Crystal  Symmetry  Functional  C44 [GPa]
ZnCd₂TeS₂  P6₃mc, #186  ML-r²SCAN+rVV10  16.5
Ta₅V₂Co₄Mo₄  P4/mmm, #123  ML-r2SCAN meta-GGA  84.6
Mg6CuFe  I4/mmm  ML-r2SCAN meta-GGA  56.3
Ca₃In₂  Fm3̄m, #225  ML-r2SCAN meta-GGA  26.3
CaZrBa₆  P6̄m2, #187  ML-r2SCAN meta-GGA  5.7
Ca4Pt3Sn  R-3m  ML-r2SCAN meta-GGA  24.4
MgPdCuAl  F4̄3m, #216  ML-r2SCAN meta-GGA  83.1
ordered BaTe₀.₇₅S₀.₂₅  R3, #146  ML-r²SCAN+rVV10  18.2